* film of Sr(10-10) (P63/mmc) on AlSb(100) (F-43m), lattice match 2: ML-r2SCAN+rVV10 with HSE06 band edges (remark: this method failed a lab check) Schottky barrier to the valence band 0.86 eV
* film of Mo2C(010) (Pbcn) on Ga2O3(100) (C2/m): ML-r2SCAN+rVV10 with HSE06 band edges (remark: this method failed a lab check) Schottky barrier to the valence band 3.95 eV
* film of Mg(0001) (P63/mmc) on Bi2O2S(021) (Pnnm): ML-r2SCAN+rVV10 with HSE06 band edges (remark: this method failed a lab check) Schottky barrier to the valence band 1.95 eV
* P-6m2 MoP(0001) on I-42d CuPN2(100): ML-r2SCAN+rVV10 with HSE06 band edges (remark: this method failed a lab check) Schottky barrier to the valence band 1.22 eV
* Pm-3m YZn(110) on P3121 Te(10-10): ML-r2SCAN+rVV10 with HSE06 band edges (remark: this method failed a lab check) Schottky barrier to the valence band 0.08 eV
* film of VN(100) (Fm-3m) on CaSb2O6(10-11) (P-31m): ML-r2SCAN+rVV10 with HSE06 band edges (remark: this method failed a lab check) Schottky barrier to the valence band 4.12 eV
* Cmcm Hf3AlN(001) on R3m KNO3(11-20): ML-r2SCAN+rVV10 with HSE06 band edges (remark: this method failed a lab check) Schottky barrier to the valence band 4.04 eV
* film of TbHg(110) (Pm-3m) on Fe3Al2Si3(001) (P-1): ML-r2SCAN+rVV10 with HSE06 band edges (remark: this method failed a lab check; 4f levels left out) Schottky barrier to the valence band 0.13 eV
* Pm-3m YZn(110) on R-3m GaGeTe(0001): ML-r2SCAN+rVV10 with HSE06 band edges (remark: this method failed a lab check) Schottky barrier to the valence band 0.33 eV
* film of WSi2(001) (I4/mmm) on ScPtSb(110) (F-43m): ML-r2SCAN+rVV10 with HSE06 band edges (remark: this method failed a lab check) Schottky barrier to the valence band -0.04 eV
* film of MgB2(0001) (P6/mmm) on Ba2ZnSb2(110) (Ibam): ML-r2SCAN+rVV10 with HSE06 band edges (remark: this method failed a lab check) Schottky barrier to the valence band -0.07 eV
* film of Ru(10-10) (P63/mmc) on BaTiO3(11-20) (R3m): ML-r2SCAN+rVV10 with HSE06 band edges (remark: this method failed a lab check) Schottky barrier to the valence band 3.25 eV